Machine-learning estimates, not calculations

Q: What does ML-estimated r2SCAN give for the Ni–vacancy pair moving on the Hf sublattice in orthorhombic HfO₂ [Pca2₁, #29] (polar orthorhombic, +2 charge state)?
A: The migration barrier is 2.82 eV.